monoclinic yttrium tantalum carbide (Y5TaC6) in C2/m, No. 12; ML-r²SCAN; estimated VBM–CBM gap: 0.00 eV
tetragonal intermetallic Ag2Pd2Sn in P4/mbm, No. 127; ML-r²SCAN; formation energy from the elements: -0.19 eV per atom
indium phosphide (110)/hafnium diboride interface; ML-r²SCAN; specific interface energy γi: 1.72 J/m^2
amorphous Zn62Hf21Si17 oxide; ML-r²SCAN+rVV10 (remark: a learned potential made the glass); density: 5.98 g cm⁻³
tetragonal cadmium beryllium telluride (Cd3BeTe4) in I-42m, No. 121, H interstitial defect (H_i); an ML model of the study of a defect (r²SCAN, against HSE06's band edges) (remark: further charges may be stable); defect formation energy at mid-gap under the most favorable growth conditions: 1.98 eV
Co3Tl on an a-SiO2 substrate; ML-r²SCAN (remark: a learned potential made the glass; this method failed a lab check); effective metal work function: 3.96 eV
Si0.81Mg0.19Ox glass; an ML model of a learned potential; density: 2.29 g cm⁻³
Fe5RuAl6 in P2/m; ML-r²SCAN; Drude plasma frequency: 2.13 eV
triclinic molybdenum zinc silicide (MoZnSi) in P1, No. 1, (10-1) surface plane; ML-r²SCAN; E_vac − EF: 4.44 eV
Pm-3m TiIr3(110)/Fm-3m lead selenide (100) interface; ML-r²SCAN+rVV10 (remark: this method failed a lab check); work of separation: 2.28 J/m^2
orthorhombic calcium lead sulfide (Ca3PbS4) in Pmmn, No. 59; ML-r²SCAN; shear modulus of elasticity: 35.4 GPa
dititanium nitride (111) (anti-rutile structure)–cobalt(0001) interface; ML-r²SCAN+rVV10 (remark: this method failed a lab check); work of separation: 3.45 J/m^2
tetragonal nickel tin arsenide (Ni5SnAs2) in I4/mmm, No. 139, (105) surface plane; ML-r²SCAN; E_vac − EF: 4.63 eV
amorphous La₂O₃/TiO₂-doped SiO₂ (13 mol% La₂O₃ and 3.4 mol% TiO₂); an ML model of a learned potential; density: 3.19 g cm⁻³
rhombohedral indium gallium nitride (InGa7N8) in R-3, No. 148, interchange of one Ga atom and one In atom, charge: 0; ML-r²SCAN; energy required to interchange two atoms on nearby lattice sites: -0.42 eV
BaSm2O4 in Cmcm; ML-PBE0; static εr: 22.3
a-Ge0.9Sc0.1O1.95/gallium nitride; ML-r²SCAN with hybrid band edges (remark: a learned potential made the glass; this method failed a lab check); conduction band offset (Ge0.9Sc0.1O1.95 relative to GaN): 1.05 eV
tetragonal intermetallic Ta5Ga3 in I4/mcm, No. 140; ML-r²SCAN; αV/3 at room temperature: 7.2 ×10⁻⁶ K⁻¹
cubic calcium bismuth nitride (Ca3BiN) in Pm-3m, No. 221, N-site S (S_N); ML-HSE06 (remark: further charges may be stable); charge-state transition level (0/+) referenced to the VBM: 0.98 eV
BeCdSn2As4 in I-42m, (301) surface; ML-r²SCAN; surface energy σ: 0.72 J/m^2
Zr0.5Al0.34Nb0.16O1.91 glass; ML-r²SCAN+rVV10 (remark: a learned potential made the glass); Young's modulus (Y): 134 GPa
monoclinic magnesium zinc selenide (MgZn2Se3) in Cc, No. 9, interstitial Zn (Zn_i); an ML model of the study of a defect (r²SCAN+rVV10, against HSE06's band edges) (remark: further charges may be stable); defect formation energy at mid-gap under the most favorable growth conditions: 1.67 eV
trigonal BaGeRuN6 in P-31c, No. 163; ML-r²SCAN and HSE06; high-frequency dielectric constant: 7.01
Fe3Si on GaAs(110); ML-r²SCAN; specific interface energy γi: 2.14 J/m^2